Surrogate-model predictions

ML-estimated r2SCAN run on GaN in P63mc, vacancy-mediated As diffusion, wurtzite, on Ga's site, paired with a vacancy of Ga, charge -3 finished: migration barrier = 2.57 eV
ML-HSE06 run on Hf0.5Zr0.5O2 in hafnia's polar orthorhombic form, with Hf and Zr in alternate (001) planes, single Ga atom replacing Hf paired with the Be-on-Hf substitution at nearest-neighbour distance (remark: shallow levels aren't counted) finished: transition level above valence band (+1/0) = 0.89 eV
estimated HSE06 run on SiC in F-43m, Ta migration by the interstitial mechanism, 3C, charge 0 finished: long-range migration barrier = 1.56 eV
surrogate HSE06 run on A-type La2O3, complex of a Mg atom occupying a La site and Y substituting for La finished: binding energy (positive if they attract) (between neutral defects) = 0.14 eV
ML-HSE06 run on monoclinic HfO2, O vacancy paired with an extra, interstitial Co atom finished: binding energy evaluated at the conduction band's bottom = 1.25 eV
ML-HSE06 run on monoclinic Ga2O3, Zr_Ga-F_i pair (remark: shallow levels aren't counted) finished: +1/0 thermodynamic level (from VBM) = 0.83 eV
ML-estimated HSE06 run on ZB InP, interstitial C atom next to the Ba-on-In substitution (remark: shallow levels aren't counted) finished: ε(+1/0) measured down from the conduction band edge = 0.45 eV
ML-estimated HSE06 run on tungstenite (tungsten disulfide) in P63/mmc, defect pair of oxygen on the sulfur site and vanadium at an interstitial site finished: association energy for E_F at the VBM (energy cost of separating the pair) = 0.13 eV
ML-predicted r2SCAN run on YOF in R-3m, +3 state of La_int, rhombohedral finished: diffusion barrier = 2.33 eV
ML-r2SCAN run on In0.5Ga0.5As, with In and Ga in alternate (001) planes (the real alloy is mostly random), diffusing Si interstitials with charge -2 finished: kinetic barrier to long-range diffusion = 0.82 eV
ML-HSE06 run on zinc-blende AlAs, Zn occupying one Al site and the As monovacancy on neighbouring sites finished: pair binding energy for a Fermi level at the conduction band's bottom = 0.06 eV
surrogate HSE06 run on wurtzite AlN, As_Al-Ta_Al pair finished: complex binding energy, As_Al(-2) + Ta_Al(0) → As_Al–Ta_Al(-2) = 1.61 eV
ML-HSE06 run on GaP in F-43m, Sn in interstitial configuration carrying total charge +2, zinc-blende finished: migration barrier = 1.4 eV
surrogate r2SCAN run on BAs in F-43m, interstitial Re diffusion, zinc-blende, charge +1 finished: rate-limiting migration barrier = 2.42 eV
surrogate HSE06 run on rutile SnO2 in P42/mnm, 1NN complex of substitutional Lu on the Sn site with Cd at a site normally held by Sn (remark: shallow levels aren't counted) finished: -2/-3 thermodynamic level (from VBM) = 2 eV
ML-HSE06 run on zinc-blende ZnS, Cl replacing a S atom next to a N interstitial finished: neutral complex dissociation energy = 2.89 eV
surrogate HSE06 run on α-Al2O3, interstitial N atom and the H interstitial on neighbouring sites (remark: shallow levels aren't counted) finished: ε(+4/+3) measured down from the conduction band edge = 8.09 eV
surrogate HSE06 run on β-Si3N4 in P63/m, complex of substitutional Ca on the Si sublattice and a Na_i interstitial (remark: shallow levels aren't counted) finished: transition level above valence band (0/-1) = 1.28 eV
ML-estimated HSE06 run on zinc-blende GaAs, O on As's site next to interstitial Cr finished: binding energy (positive if they attract) (O_As(+1) + Cr_i(0) → O_As–Cr_i(+1)) = 0.93 eV
ML-predicted HSE06 run on bixbyite Y2O3, Zn at a site normally held by Y paired with Ge at a site normally held by Y at nearest-neighbour distance finished: binding energy for Ge_Y(+1) + Zn_Y(-1) → Ge_Y–Zn_Y(0) = 0.71 eV
estimated HSE06 run on Si2N2O in Cmc21, substitutional Ba on the Si sublattice paired with substitutional C on the O sublattice (remark: shallow levels aren't counted) finished: transition level above valence band (-2/-3) = 4.73 eV
ML-HSE06 run on litharge-type SnO, As_O-Sn_O pair finished: complex binding energy with E_F at the valence band's top = 1.81 eV
ML-predicted HSE06 run on fluorite CaF2, vacancy on the Ca sublattice adjacent to Ti substituting for Ca finished: pair binding energy (Ti_Ca(+2) + v_Ca(-2) → Ti_Ca–v_Ca(0)) = 1.9 eV
estimated HSE06 run on m-ZrO2, extra, interstitial chromium atom beside the zirconium vacancy finished: binding energy of the +2 complex = 3.2 eV
ML-HSE06 run on bulk 2H-MoS2, complex of one Ni atom in an interstitial position and Si on the Mo sublattice at nearest-neighbour separation finished: pair binding energy (Si_Mo(-1) + Ni_i(0) → Si_Mo–Ni_i(-1)) = 1.24 eV
surrogate HSE06 run on wurtzite ZnO, empty O lattice site paired with the Mn_i defect at nearest-neighbour distance finished: binding energy (positive if they attract) (between neutral defects) = 0.62 eV
ML-predicted HSE06 run on diamond cubic Si in Fd-3m, arsenic in place of one silicon atom next to palladium in place of one silicon atom finished: energy gain upon As_Si(+1) + Pd_Si(0) → As_Si–Pd_Si(+1) = 0.46 eV
surrogate r2SCAN run on LiTaO3, N_O bound to a nearest-neighbour O vacancy in charge state -1, rhombohedral finished: energy barrier for diffusion (excluding formation) = 3.36 eV
ML-estimated HSE06 run on zinc-blende SiGe in F-43m, interstitial Cu next to interstitial vanadium (V, which isn't a vacancy), an ordered alloy finished: E_bind (> 0 is attractive) for Cu_{i}[0] + vanadium_{i}[0] ⇌ (Cu_{i}-vanadium_{i})[0] = 1.07 eV
ML-estimated HSE06 run on rhombohedral LaAlO3, Mg at a La site next to a K_i interstitial (remark: shallow levels aren't counted) finished: transition level above valence band (+1/0) = 0.41 eV
estimated HSE06 run on bixbyite In2O3, complex of molybdenum in place of one indium atom and an extra, interstitial indium atom finished: neutral complex dissociation energy = 0.78 eV
estimated HSE06 run on α-quartz SiO2, nearest-neighbor pair of a Ga_O substitution and iron on the silicon site finished: complex binding energy with E_F at mid-gap = 2.33 eV